Estimates for ideal, clean interfaces

estimated r2SCAN+rVV10 predicts that RbNdS<sub>2</sub>(10-14) with a titanium carbide (100) overlayer (remark: this method failed a lab check: work of separation) has a work of separation per unit area of 0.69 J/m².
estimated r2SCAN+rVV10 gives I4/mcm Ta2Si(112) on P-31c Ti3O(0001) a work of separation per unit area of 4.85 J/m².
estimated r2SCAN+rVV10 predicts that P63/mmc Ti2GaN(0001) on Pbca ZnSb(010) (remark: this method failed a lab check: work of separation) has a work of separation per unit area of 2.87 J/m².
estimated r2SCAN+rVV10 predicts that TbHg(110) with a nickel monoaluminide (110) overlayer has a work of separation per unit area of 2.35 J/m².
estimated r2SCAN+rVV10 gives gallium(010) bonded to polar orthorhombic hafnia-type hafnium oxide (210) (remark: this method failed a lab check: a work of adhesion's change between two substrates) an interface separation energy of 0.93 J/m².
estimated r2SCAN+rVV10 predicts that MgAu(111) with a Co<sub>2</sub>MnGa(110) overlayer has a work of separation per unit area of 2.47 J/m².
estimated r2SCAN+rVV10 predicts that Re(0001) on TiSi2(111) (C54 structure) (remark: this method has passed no lab check, and failed one on pairs that react) has an interface separation energy of 3.91 J/m².
estimated r2SCAN+rVV10 predicts that tetragonal zirconia(001) with a dysprosium oxide (110) overlayer has a work of separation per unit area of 1.65 J/m².
estimated r2SCAN+rVV10 predicts that P63/mmc MnSb(10-10) on Pnma LaLuO3(100) (remark: this method failed a lab check: work of separation) has a work of separation per unit area of 1.23 J/m².
estimated r2SCAN+rVV10 gives In(101) on V2O5(001) (shcherbinaite structure) (remark: this method failed a lab check: a work of adhesion's change between two substrates) an interface separation energy of 0.85 J/m².
estimated r2SCAN+rVV10 predicts that diiridium phosphide (110) with a hafnium ditelluride (0001) overlayer has a work of separation per unit area of 0.91 J/m².
estimated r2SCAN+rVV10 predicts that indium nitride (10-10) with a barium zinc oxysulfide (110) overlayer has a work of separation per unit area of 1.64 J/m².
estimated r2SCAN+rVV10 gives yttrium monoselenide (100) with a hafnium carbide (100) overlayer a work of separation per unit area of 1.13 J/m².
estimated r2SCAN+rVV10 gives ceria(111) with a PtTe(0001) overlayer (remark: this method failed a lab check: work of separation) a work of separation per unit area of 0.59 J/m².
estimated r2SCAN+rVV10 gives cubic ZrO2(111) deposited on monoclinic PrCuS2(001) a work of separation per unit area of 0.91 J/m².
estimated r2SCAN+rVV10 gives MgPdF<sub>6</sub>(0001) with an indium phosphide (111)B overlayer a work of separation per unit area of 1.26 J/m².
estimated r2SCAN+rVV10 gives R-3m RbNdS2(0001) on F-43m AlAs(111)A a work of separation per unit area of 0.31 J/m².
estimated r2SCAN+rVV10 gives tin(110) with a CuAl(001) overlayer a work of separation per unit area of 1.93 J/m².
estimated r2SCAN+rVV10 predicts that AgScSe<sub>2</sub>(10-10) with a LaCu<sub>2</sub>(0001) overlayer (remark: this method failed a lab check: work of separation) has a work of separation per unit area of 1.71 J/m².
estimated r2SCAN+rVV10 predicts that zinc metatitanate (10-14) with a copper(100) overlayer (remark: this method failed a lab check: work of separation) has a work of separation per unit area of 1.18 J/m².
estimated r2SCAN+rVV10 gives yttrium antimonide (100) with an Ag<sub>3</sub>Sn(001) overlayer a work of separation per unit area of 1 J/m².
estimated r2SCAN+rVV10 predicts that hexagonal cobalt(0001) with a pentaniobium trisilicide (110) overlayer has a work of separation per unit area of 3.96 J/m².
estimated r2SCAN+rVV10 gives zinc(0001) bonded to beryllium oxide (10−10) (remark: this method failed a lab check: a work of adhesion's change between two substrates) an interface separation energy of 0.38 J/m².
estimated r2SCAN+rVV10 predicts that strontium titanate (100) with an AlInP<sub>2</sub>(001) [zincblende (100)] overlayer has a work of separation per unit area of 1.22 J/m².